Estimates from a network trained on simulations for known or invented materials:

TiN(001) on YVO4(110) (zircon structure) / ML-r2SCAN+rVV10 (remark: this method failed a lab check) / work of separation (WoS): 1.0 J/m2
interface between Re (0001) and TeO₂ (100) / ML-r2SCAN+rVV10 (remark: this method failed a lab check) / work of separation (WoS): 1.9 J/m2
interface between Ga (010) and V-ended SrVO₃ (001) / ML-r2SCAN+rVV10 (remark: this method failed a lab check) / work of separation (WoS): 1.0 J/m2
interface between Mg (0001) and NaTaO₃ (001) / ML-r2SCAN+rVV10 (remark: this method failed a lab check) / work of separation (WoS): 1.0 J/m2
RuAl(110) on N-ended Ti3AlN(001) (antiperovskite structure) / ML-r2SCAN+rVV10 (remark: this method failed a lab check) / work of separation (WoS): 3.6 J/m2
TiN(001) on OsB2(210) (ruthenium diboride structure) / ML-r2SCAN+rVV10 (remark: this method failed a lab check) / work of separation (WoS): 2.1 J/m2
interface between Na (110) and Mg₂SiO₄ (100) / ML-r2SCAN+rVV10 (remark: this method failed a lab check) / work of separation (WoS): 0.7 J/m2
interface between Re (0001) and W₂B (101) / ML-r2SCAN+rVV10 (remark: this method failed a lab check) / work of separation (WoS): 5.5 J/m2
Pd(111) on RhSi(001) (FeSi structure) / ML-r2SCAN+rVV10 (remark: this method failed a lab check) / work of separation (WoS): 3.8 J/m2
interface between Al (111) and Sr-ended SrSnO₃ (010) / ML-r2SCAN+rVV10 (remark: this method failed a lab check) / work of separation (WoS): 1.0 J/m2
interface between Re (0001) and V-ended V₃Si (001) / ML-r2SCAN+rVV10 (remark: this method failed a lab check) / work of separation (WoS): 4.9 J/m2
Ca(001) on Si3N4(0001) (α-silicon nitride structure) / ML-r2SCAN+rVV10 (remark: this method failed a lab check) / work of separation (WoS): 2.1 J/m2
interface between TiAl (101) and MgGa₂O₄ (001) / ML-r2SCAN+rVV10 (remark: this method failed a lab check) / work of separation (WoS): 1.3 J/m2
Nb(110) on LiNbO3(11−20) (lithium niobate structure) / ML-r2SCAN+rVV10 (remark: this method failed a lab check) / work of separation (WoS): 2.5 J/m2
interface between Cd (0001) and Al-ended Ti₂AlC (0001) / ML-r2SCAN+rVV10 (remark: this method failed a lab check) / work of separation (WoS): 1.4 J/m2
interface between Sn (100) and zinc blende-type BN (110) / ML-r2SCAN+rVV10 (remark: this method failed a lab check) / work of separation (WoS): 0.5 J/m2
interface between V (110) and MoB (110) / ML-r2SCAN+rVV10 (remark: this method failed a lab check) / work of separation (WoS): 5.1 J/m2
interface between Cd (0001) and BaF₂ (110) / ML-r2SCAN+rVV10 (remark: this method failed a lab check) / work of separation (WoS): 0.4 J/m2
CuAu(101) on Al2O3(01−12) (corundum structure) / ML-r2SCAN+rVV10 (remark: this method failed a lab check) / work of separation (WoS): 1.0 J/m2
K(110) on Pd2Si(0001) (Fe2P structure) / ML-r2SCAN+rVV10 (remark: this method failed a lab check) / work of separation (WoS): 1.3 J/m2
interface between Re (0001) and ZrC (110) / ML-r2SCAN+rVV10 (remark: this method failed a lab check) / work of separation (WoS): 4.9 J/m2
interface between Os (0001) and LaGaO₃ (100) / ML-r2SCAN+rVV10 (remark: this method failed a lab check) / work of separation (WoS): 1.8 J/m2
interface between Ta (110) and ZrSi (210) / ML-r2SCAN+rVV10 (remark: this method failed a lab check) / work of separation (WoS): 3.8 J/m2
interface between CuAu (101) and tetragonal zirconia-type HfO₂ (101) / ML-r2SCAN+rVV10 (remark: this method failed a lab check) / work of separation (WoS): 0.8 J/m2